The following values are all machine-learning estimates of the named functional's results, rather than calculations or measurements. Some random noise has been added.

Property: interfacial segregation energy (energy at the preferred interface site, taking the semiconductor interior as zero); system: Be occupying one Ge site sitting between the PdIn film and the Ge (001) surface (remark: an idealized interface); ML-r2SCAN value: -0.7 eV.
The ML-r2SCAN interface segregation energy (lowest-energy interface site minus semiconductor bulk site) for a substitutional B atom at the interface between HfNi₂Si₂ and Si (001) (remark: an idealized interface) is -0.55 eV.
This section concerns the Ru interstitial at an interface site in the Nb₃Rh (relaxed from COD 1538197)/Si (001) stack (remark: an idealized interface), whose best-site segregation energy in ML-r2SCAN is -2.52 eV.
In the case of CoSi on Ge (111) with an extra Mn atom between lattice sites at the interface (remark: an idealized interface), the segregation energy (dopant energy at the best interface site minus that inside the semiconductor) from ML-r2SCAN is about -3.2 eV.
For a system consisting of interstitial Ag at the interface that Si (001) forms with Ti₃Cu₄ (remark: an idealized interface), the ML-r2SCAN bulk-to-interface segregation energy is -2.08 eV.
For RhGe on Si (001) with one Ru atom in an interstitial position at the interface (remark: an idealized interface), the ML-r2SCAN solute segregation energy (energy with the dopant at its preferred interface site less that with it in the semiconductor) is -2.14 eV.
The short answer is that the ML-r2SCAN energy of segregation (dopant at the optimal interface site minus dopant in the semiconductor) for the B_i defect at the junction of VSi₂ and Ge (111) (remark: an idealized interface) is about -3.7 eV.
For the Ru interstitial placed at the CuSe₂-on-Si (001) interface (remark: an idealized interface), ML-r2SCAN gives the interfacial dopant segregation energy as -1.4 eV.
ML-r2SCAN interface segregation energy for an extra H atom between lattice sites at the interface of Si (001) with an overlayer of Zr₆FeAl₂ (remark: an idealized interface): about -1.2 eV.
Note on the La₀.₈Si₀.₂O₁.₆/Si (001) interface with In on a host lattice site (remark: an idealized interface; a learned potential made the glass): interface segregation energy (referenced to the dopant inside the semiconductor, negative if the best interface site attracts it) with ML-r2SCAN is -0.1 eV.
Note that the ML-r2SCAN interfacial segregation energy (energy at the preferred interface site, taking the semiconductor interior as zero) for an interface between LaCu₂ and Si (001) containing substitutional C on the Si site (remark: an idealized interface) is -1.74 eV.
At the ML-r2SCAN level, the interface segregation energy for the Si₀.₆Ca₀.₄O₁.₁₆N₀.₂₉/SiGe (001) heterointerface hosting a substitutional C atom (remark: an idealized interface; a learned potential made the glass) is -1.07 eV.
